{"formula": "cubic PbSe (100)/tetragonal Bi2O2Se (101) heterojunction", "xc": "ML-r2SCAN+rVV10 with HSE06 band edges", "valence band lineup (PbSe measured from Bi2O2Se) [eV]": 0.94}
{"formula": "MnZnFeCoC", "sg": "R3m", "xc": "ML-r2SCAN", "plasma energy ħω_p [eV]": 2.82}
{"formula": "YAlAs2CO4", "sg": "P63mc", "xc": "ML-r2SCAN+rVV10, without spin-orbit coupling, over all directions", "me* [m_e]": 0.64}
{"formula": "cuprous tetrachloroaluminate", "sg": "P-42c", "case": "Ni_Cu", "xc": "ML-r2SCAN with HSE06 band edges", "remark": "further charges may be stable", "(-/0) level relative to the valence band maximum [eV]": 3.72}
{"formula": "amorphous As7Te54Se39", "xc": "ML-r2SCAN with HSE06's shift", "remark": "a learned potential made the glass; this method failed a lab check", "predicted Tauc bandgap Eg [eV]": 0.69}
{"formula": "monolayer GaS/Os (10-10)", "xc": "ML-r2SCAN+rVV10 with HSE06 band edges", "remark": "this method failed a lab check", "n-type Schottky barrier [eV]": 0.90}
{"formula": "boron in molybdenum at 500 K", "xc": "ML-r2SCAN", "GB segregation free energy [eV]": -2.97}
{"formula": "β-In0.5Ga1.5O3–β-Al0.5In0.25Ga1.25O3 heterointerface (substrate: β-AlIn0.5Ga0.5O3(010))", "xc": "an ML model of a dielectric-dependent hybrid with spin–orbit coupling", "remark": "this method failed a lab check", "valence band lineup (β-In0.5Ga1.5O3 measured from β-Al0.5In0.25Ga1.25O3) [eV]": -0.07}